# Values estimated by a neural network for materials that may not exist

According to ML-hybrid DFT (HSE06), O9Si4Sr (P321, #150) has a predicted band gap of 6.60 eV.
At the ML-DFT (r2SCAN) level, the (11-22) surface plane of Ag5W (P6322, #182) shows a surface energy of 1.21 J/m2.
At the ML-r2SCAN+D3 level, non-crystalline silicon-arsenic-sulfur (27 at.% Si, 31 at.% As and 42 at.% S) (remark: a learned potential made the glass) shows a formation energy of -0.32 eV/atom.
At the ML-r2SCAN+rVV10 level, monolayer PbI2 on Co(0001) shows a unrelaxed work of separation of 0.59 J/m².
According to ML-r2SCAN+rVV10 with HSE06 band edges, hexagonal AlN(11-20) contacted by tetragonal Ir3Si(001) (remark: this method failed a lab check) has an electron barrier of 3.13 eV.
At the ML-DFT (r2SCAN) level, C and Sb on each other's sites in V2CSb (P63/mmc) (charge: 0) shows an energy to exchange two nearby atoms of 3.90 eV.
At the ML-DFT (r2SCAN) level, Au2Pd3Sn2 (R-3m, #166) shows a formation energy of -0.31 eV/atom.
According to ML-r2SCAN+U, CrNb3O24P6 (Aea2, #41) has a predicted band gap of 2.31 eV.